Estimated by a model fitted to DFT

{"formula": "indium(101) on zinc aluminate (001) (spinel structure)", "xc": "ML-predicted r2SCAN+rVV10", "remark": "this method failed a lab check: a work of adhesion's change between two substrates", "work of interfacial separation per unit area [J/m²]": 0.49}
{"formula": "Fm-3m Pt(100) on Pnma CaSnO3(010)", "xc": "ML-predicted r2SCAN+rVV10", "remark": "this method failed a lab check: work of separation", "interface separation energy [J/m²]": 2.12}
{"formula": "R-3m PtCoO2(01-12) grown on Fm-3m nickel disilicide (111)", "xc": "ML-predicted r2SCAN+rVV10", "interface separation energy [J/m²]": 2.22}
{"formula": "P6422 TaSi2(10-10) on Pa-3 MgSe2(110)", "xc": "ML-predicted r2SCAN+rVV10", "remark": "this method failed a lab check: work of separation", "interface separation energy [J/m²]": 2.07}
{"formula": "I4/mcm Mo5Ge3(100) grown on I41/amd Zr9S2(001)", "xc": "ML-predicted r2SCAN+rVV10", "interface separation energy [J/m²]": 3.92}
{"formula": "P63/mmc rhenium(0001) grown on Fm-3m strontium chloride (111)", "xc": "ML-predicted r2SCAN+rVV10", "remark": "this method failed a lab check: work of separation", "interface separation energy [J/m²]": 0.62}
{"formula": "P42/mnm ruthenium dioxide (100) grown on Im-3m tungsten(100)", "xc": "ML-predicted r2SCAN+rVV10", "interface separation energy [J/m²]": 4.83}
{"formula": "I4/mcm Co2B(101) on Fm-3m Al(100)", "xc": "ML-predicted r2SCAN+rVV10", "interface separation energy [J/m²]": 4.22}